ML-HSE06 hybrid DFT gives Pb5SnTi4O15 (space group Cmm2) a double refraction of 0.045. ML-r2SCAN meta-GGA predicts that Cr9CoB6 (space group I4/m) has a bandwidth of hyperbolic dispersion of 0.000 eV. ML-r²SCAN and r²SCAN+rVV10 predicts that Sr10Mg2Cd3As6P4 (space group C2/m) has a lattice contribution to the permittivity ε_latt of 9.3. ML-r2SCAN meta-GGA predicts that BeAlSiO3N (space group P63/m) has a C11 of 306 GPa. ML-r2SCAN meta-GGA gives RuSi3 (space group Pmm2) a density of 5.11 g/cm³. ML-r²SCAN+U shifted to the HSE06 gap gives Mn2Ge2O7 (space group Cmcm) an estimated offset of the absorption onset above the band gap of 0.166 eV. ML-r2SCAN meta-GGA predicts that Sr2Zn7In (space group I4mm) has a root mean square (RMS) electron velocity on the Fermi surface of 7.34 ×10⁵ m/s. ML-r²SCAN shifted to the HSE06 gap gives ordered ZnI2.5Cl0.5 (space group C2/c) an estimated offset of the absorption onset above the band gap of 0.118 eV. ML-r²SCAN+rVV10 and r²SCAN predicts that Sr2Se3 (space group C2/c) has a m*_pol (electron) of 0.90 m0. ML-r2SCAN meta-GGA predicts that BaAg10Zn2 (space group Fmmm) has a bandwidth of hyperbolic dispersion of 0.000 eV. ML-r2SCAN meta-GGA gives Rh3Ag2Au4 (space group C2/m) an electronic density of states at the Fermi level N(E_F) of 0.654 per eV per atom. ML-r2SCAN meta-GGA predicts that Sn2Ni9Zn (space group P4/mmm) has an interband part of Im ε(ω) at a photon energy of 3 eV of 9.1. ML-r²SCAN+rVV10 predicts that K6TeCl4 (space group Cmcm) has an E_coh of 3.12 eV per atom. ML-r2SCAN meta-GGA predicts that VTa6C3S6 (space group C2/m) has a resistivity × MFP, worst axis of 130 ×10⁻¹⁶ Ω m². ML-r²SCAN with HSE06 band edges predicts that Pt2Te3 in contact with Si(110) (remark: this method failed a lab check) has a Schottky barrier height for holes of 0.47 eV. ML-r²SCAN+rVV10 shifted to the HSE06 gap gives Cs2Rb2Sr2Br3Cl3F2 (space group I4mm) a real part of the refractive index at 589 nm with the electric field perpendicular to c of 1.61. ML-r2SCAN meta-GGA gives ZnZr6Mo3 (space group P21/m) a bulk-to-shear modulus ratio of 3.19. ML-r2SCAN meta-GGA predicts that CaLa3Al8 (space group R3) has an avg. Im ε_inter for λ from 800 to 2500 nm of 49.6. ML-r2SCAN meta-GGA gives Hf2VTiAl2 (space group Amm2) an interconnect figure of merit ρλ of 28.9 ×10⁻¹⁶ Ω m². ML-HSE06 hybrid DFT predicts that a N dopant on an O site (N(O)) in Ca3MgO4 (space group Pca21) (remark: further charges may be stable) has a (0/−1) CTL below the CBM of 2.67 eV. ML-r²SCAN+rVV10 shifted to the HSE06 gap predicts that Ba2ZnCeTe5 (space group Cmc21) has an estimated offset of the absorption onset above the band gap of 0.236 eV. ML-r²SCAN+rVV10 gives the cubic ScPt3(111)/cubic AlSb(110) interface an interface dipole barrier of 0.47 eV. ML-r²SCAN+rVV10 shifted to the HSE06 gap predicts that Tl2Sb2S6 (space group Immm) has a n_c(589 nm) of 3.50. ML-r2SCAN meta-GGA predicts that Zn3O4 (space group P1) has a density of 5.42 g/cm³. ML-r²SCAN+U predicts that Ag4RhF8 (space group C2/m) has a N(E_F) of 0.342 per eV per atom. ML-r2SCAN meta-GGA gives ZrMg5Pd2 (space group Immm) an electronic density of states at the Fermi level N(E_F) of 0.491 per eV per atom. ML-r²SCAN+rVV10 with HSE06 band edges predicts that a cubic AcH2(110) contact to hexagonal AlN(10-10) (remark: this method failed a lab check) has a Schottky barrier height for holes of 3.53 eV. ML-r2SCAN meta-GGA gives Mn3Ni4Ga (space group I4/mmm) a degree of spin polarization of the current of 74 %. ML-r2SCAN meta-GGA predicts that Ti3Sn2Au (space group Cmmm) has a root mean square (RMS) electron velocity on the Fermi surface of 3.66 ×10⁵ m/s. ML-r2SCAN meta-GGA predicts that SrMg5Ga2 (space group Immm) has a root mean square (RMS) electron velocity on the Fermi surface of 7.04 ×10⁵ m/s. ML-r2SCAN meta-GGA gives Sr2Ir2GaAl3 (space group Cm) a volume-normalized absorption cross section of a small nanosphere in water (700–1350 nm) of 5.81 μm²/μm³. ML-r2SCAN meta-GGA predicts that Sr2ScAlTe5 (space group Cmc21) has a vibrational frequency with the highest IR intensity of 228 1/cm.